Calculated results with some random noise added

1. hexagonal silicon carbide (SiC) (space group P6<sub>3</sub>mc), Ni interstitial migration, 4H, q = 0: approximate DFT-HSE06 2D migration barrier in the (0 0 1) plane 1.84 eV
2. baddeleyite-type hafnia, Sn-W pair (Sn<sub>Hf</sub>–W<sub>Hf</sub>): approximate DFT-HSE06 (+1/0) defect level above the top of the valence band 3.63 eV